Formula	Method	Remark	Mean bond length [Å]
amorphous SiYAlMgOxNy (Si:Y:Al:Mg = 73:11:10:6, O:N = 85:15)	ML-r2SCAN+rVV10	a learned potential made the glass	1.798
amorphous Si55Sc45 oxide	ML-r2SCAN+rVV10	a learned potential made the glass	1.882
Nb0.74La0.18Si0.08Ox glass	ML-r2SCAN+rVV10	a learned potential made the glass	2.072
Zn0.7Al0.15Ga0.1Sn0.05Ox glass	ML-r2SCAN+rVV10	a learned potential made the glass	1.948
silicon-boron-carbon-nitrogen glass (38 at.% Si, 12 at.% B, 28 at.% C and 22 at.% N, ρ = 2.934 g/cm³)	ML-r2SCAN+rVV10	a learned potential made the glass	1.804
Mg0.59Ti0.29Si0.12 glass	ML-r²SCAN	a learned potential made the glass	3.094
Hf0.36Nb0.34Al0.16Y0.14Ox glass	ML-r2SCAN+rVV10	a learned potential made the glass	2.063
amorphous Mo47Se53	ML-r2SCAN+rVV10	a learned potential made the glass	2.581
amorphous Hf38Zr27Sr20Ba15 oxide	ML-r2SCAN+rVV10	a learned potential made the glass	2.318
B0.83Ti0.17 glass	ML-r²SCAN	a learned potential made the glass	2.130
Mg0.52Zr0.24La0.2B0.04Ox glass	ML-r2SCAN+rVV10	a learned potential made the glass	2.153
amorphous Co78S16Fe6	ML-r²SCAN	a learned potential made the glass	2.489
Fe0.63Zn0.18Zr0.14Ti0.05 glass	ML-r²SCAN	a learned potential made the glass	2.710
Fe0.78P0.15Ta0.07 glass	ML-r²SCAN	a learned potential made the glass	2.599
amorphous Si53Al31B16 oxynitride with 40% N	ML-r2SCAN+rVV10	a learned potential made the glass	1.700
amorphous Zr94Se6 oxynitride with 50% N	ML-r2SCAN+rVV10	a learned potential made the glass	2.152
aluminum zirconium oxynitride glass (Al0.77Zr0.23O0.646N0.646)	ML-r2SCAN+rVV10	a learned potential made the glass	1.942
amorphous Co74Sr26 oxide	ML-r2SCAN+rVV10	a learned potential made the glass	2.232
amorphous Hf72Ca16Si12 oxide	ML-r2SCAN+rVV10	a learned potential made the glass	2.115
amorphous Sb67La19Zn14 oxide	ML-r2SCAN+rVV10	a learned potential made the glass	2.136
amorphous K52Si21Y17Cu10 oxide	ML-r2SCAN+rVV10	a learned potential made the glass	2.489
Al0.68Hf0.2Ge0.12Ox glass	ML-r2SCAN+rVV10	a learned potential made the glass	1.889
Si0.73Nb0.18B0.09Ox glass	ML-r2SCAN+rVV10	a learned potential made the glass	1.668
amorphous P75B20N5 at 2.896 g/cm³	ML-r2SCAN+rVV10	a learned potential made the glass	2.085
amorphous In49Mo37Mg14 oxide	ML-r2SCAN+rVV10	a learned potential made the glass	2.048
Si0.74W0.26 glass (ρ = 2.417 g/cm³)	ML-r2SCAN+rVV10	a learned potential made the glass	2.277
amorphous Si90C10 at 2.312 g/cm³	ML-r2SCAN+rVV10	a learned potential made the glass	2.290
amorphous Zr67Ir25Ti8	ML-r²SCAN	a learned potential made the glass	3.087
Fe0.58P0.27Si0.15 glass	ML-r²SCAN	a learned potential made the glass	2.495
amorphous S63Hf37 oxide	ML-r2SCAN+rVV10	a learned potential made the glass	1.830
TiSnSiOx glass (Ti:Sn:Si = 52:33:15)	ML-r2SCAN+rVV10	a learned potential made the glass	1.950
aluminum lanthanum oxynitride glass (Al0.75La0.25O0.6N0.6)	ML-r2SCAN+rVV10	a learned potential made the glass	2.095